an ML model of a dielectric-dependent hybrid + SOC predicts that the interface of β-In₀.₅Al₁.₅O₃ with β-In₀.₅Al₀.₅GaO₃, coherently strained to (010)-oriented β-Ga₂O₃ (remark: this method failed a lab check) has a conduction band lineup (β-Al₀.₅In₀.₅GaO₃ measured from β-Al₁.₅In₀.₅O₃) of -0.93 eV.

an ML model of a dielectric-dependent hybrid + SOC predicts that the interface of SrGeO₃ with SrZrO₃, coherently strained to (001)-oriented Ba₀.₅Ca₀.₅SnO₃ (remark: this method failed a lab check) has a conduction band lineup (SrZrO₃ measured from SrGeO₃) of 3.17 eV.

an ML model of a dielectric-dependent hybrid + SOC predicts that the interface of β-Ga₁.₅In₀.₅O₃ with β-Ga₂O₃, coherently strained to (010)-oriented β-Al₁.₂₅In₀.₅Ga₀.₂₅O₃ (remark: this method failed a lab check) has a conduction band lineup (β-Ga₂O₃ measured from β-In₀.₅Ga₁.₅O₃) of 0.47 eV.

an ML model of a dielectric-dependent hybrid + SOC predicts that the interface of β-AlGaO₃ with β-AlGa₀.₇₅In₀.₂₅O₃, coherently strained to (010)-oriented β-Al₀.₅In₀.₂₅Ga₁.₂₅O₃ (remark: this method failed a lab check) has a conduction band lineup (β-AlIn₀.₂₅Ga₀.₇₅O₃ measured from β-AlGaO₃) of -0.45 eV.